Estimates for ideal, clean interfaces

crystal & theory & remark & ideal work of separation [J/m2] \\
\hline
I4/mmm TiH2(101) on I-42d ZnSiAs2(101) & surrogate r2SCAN+rVV10 & this method failed a lab check: work of separation & 0.9 \\
ZrO2 (110) (polar orthorhombic hafnia type) with an Al (001) overlayer & surrogate r2SCAN+rVV10 & this method failed a lab check: a work of adhesion's change between two substrates & 1.5 \\
rhombohedral CaPtF6 (01-12) deposited on trigonal BaMg2Bi2 (0001) & surrogate r2SCAN+rVV10 & - & 1.1 \\
cubic NaBr (100) deposited on cubic RbF (100) & surrogate r2SCAN+rVV10 & - & 0.2 \\